Output of a DFT surrogate (not simulated directly)

We ran ML-r2SCAN meta-GGA on cubic Bi₇C₁₂La₂₁Mn₈ in Fm3̄m and found that its reflectance (633 nm) is 39.9 %.

We ran ML-r2SCAN meta-GGA on Ta5Sn3S9 in P63/mmc and found that its reflectance (633 nm) is 40.4 %.

When orthorhombic Pt₅Ga intermetallic in Cmmm is calculated with ML-r2SCAN meta-GGA, the reflectance (633 nm) is 66.3 %.

When trigonal Ca₂Cu₁₆La₃Mn₃Mo₃P₁₄ in P3 is calculated with ML-r2SCAN meta-GGA, the reflectance (633 nm) is 48.0 %.

We ran ML-r2SCAN meta-GGA on orthorhombic Co₃Ru₅SbSr₅ in Pmmn and found that its reflectance (633 nm) is 49.5 %.

When rhombohedral As₃Ba₂Cu₄Ge in R3̄m is calculated with ML-r2SCAN meta-GGA, the reflectance (633 nm) is 34.3 %.

We ran ML-r2SCAN meta-GGA on trigonal Sc₉Cu₇BiO₉ (scandium copper bismuth oxide) in P3̄ and found that its reflectance (633 nm) is 38.2 %.

We ran ML-r2SCAN meta-GGA on cubic Ru₂HfIn intermetallic in Fm3̄m and found that its reflectance (633 nm) is 48.6 %.

When tetragonal Ba₄NbAu₅ intermetallic in I4 is calculated with ML-r2SCAN meta-GGA, the reflectance (633 nm) is 48.6 %.

We ran ML-r2SCAN meta-GGA on orthorhombic LaRh₆P₄ (lanthanum rhodium phosphide) in Fmmm and found that its reflectance (633 nm) is 49.4 %.

We ran ML-r2SCAN meta-GGA on trigonal LaYAg₂Sn₂ intermetallic in P3m1 and found that its reflectance (633 nm) is 57.3 %.

When tetragonal Mg₂Pt₉Cu intermetallic in P4/mmm is calculated with ML-r2SCAN meta-GGA, the reflectance (633 nm) is 70.3 %.

When orthorhombic VScSn₂ intermetallic in Pnma is calculated with ML-r2SCAN meta-GGA, the reflectance (633 nm) is 50.3 %.

When tetragonal Ti₃Nb₄WC₈ (titanium niobium tungsten carbide) in I4/mmm is calculated with ML-r2SCAN meta-GGA, the reflectance (633 nm) is 41.4 %.

When rhombohedral W₂Zn₁₂Al₅ intermetallic in R3̄m is calculated with ML-r2SCAN meta-GGA, the reflectance (633 nm) is 54.2 %.

When tetragonal Ir₂MnSn₄Sr₂Tc₃ in P4mm is calculated with ML-r2SCAN meta-GGA, the reflectance (633 nm) is 49.7 %.

When CePt2Be2N in I4/mmm is calculated with ML-r2SCAN meta-GGA, the reflectance (633 nm) is 49.1 %.

When hexagonal ScZrCu₄Sn₂ intermetallic in P6̄m2 is calculated with ML-r2SCAN meta-GGA, the reflectance (633 nm) is 51.6 %.

We ran ML-r2SCAN meta-GGA on rhombohedral BBa₈Ca₃Ir₃Sr in R3̄m and found that its reflectance (633 nm) is 45.4 %.

When BaTb3Ga5Ag7Ir5 in Imm2 is calculated with ML-r2SCAN meta-GGA, the reflectance (633 nm) is 55.7 %.

When orthorhombic KAu₂GaCu intermetallic in Amm2 is calculated with ML-r2SCAN meta-GGA, the reflectance (633 nm) is 59.6 %.

When MgTaAl2Au6 in Fmm2 is calculated with ML-r2SCAN meta-GGA, the reflectance (633 nm) is 63.6 %.

When orthorhombic CaCuSn intermetallic in Pnma is calculated with ML-r2SCAN meta-GGA, the reflectance (633 nm) is 45.7 %.

We ran ML-r2SCAN meta-GGA on monoclinic Mo₄N₃ (molybdenum nitride) in C2/m and found that its reflectance (633 nm) is 57.2 %.

We ran ML-r2SCAN meta-GGA on tetragonal Sc₂CoPd₃Ga₄ intermetallic in P4̄m2 and found that its reflectance (633 nm) is 59.7 %.

We ran ML-r2SCAN meta-GGA on monoclinic AlIn₃Ru₄Rh₂ intermetallic in Pm and found that its reflectance (633 nm) is 60.3 %.

We ran ML-r2SCAN meta-GGA on orthorhombic Y₂In₂TcAs₃ (yttrium indium technetium arsenide) in Pmmm and found that its reflectance (633 nm) is 45.2 %.

When Ag2Al in I4/mmm is calculated with ML-r2SCAN meta-GGA, the reflectance (633 nm) is 64.0 %.

We ran ML-r2SCAN+U on Ge2FeS4 in Fd-3m and found that its reflectance (633 nm) is 29.0 %.

When cubic Nb₃Au intermetallic in Pm3̄n is calculated with ML-r2SCAN meta-GGA, the reflectance (633 nm) is 64.9 %.

We ran ML-r2SCAN meta-GGA on trigonal BaTiZn₇Ag₆ intermetallic in P3 and found that its reflectance (633 nm) is 67.6 %.

We ran ML-r2SCAN meta-GGA on tetragonal CaGe₆Ir₇La₂Pt in I4̄m2 and found that its reflectance (633 nm) is 48.1 %.